Rough figures, taken from calculations and perturbed at random

According to approximate HSE06, Sn on Hf's site next to interstitial H in monoclinic HfO2 (space group P21/c) has a charge-state transition level (−1/+1) referenced to the VBM of 4.06 eV. According to approximate HSE06, a complex of a substitutional beryllium impurity and a substitutional aluminum impurity in C (space group Fd-3m, cubic) has a charge-state transition level (0/+1) referenced to the VBM of 0.64 eV. According to approximate HSE06, a complex of a native nitrogen interstitial and boron substituting for gallium in hexagonal GaN has a charge-state transition level (+1/+2) referenced to the VBM of 1.02 eV. At the approximate HSE06 level, a complex of nitrogen substituting for oxygen and boron substituting for silicon in quartz (O2Si) (space group P3_221, trigonal) shows a charge-state transition level (−2/−1) referenced to the VBM of 5.82 eV.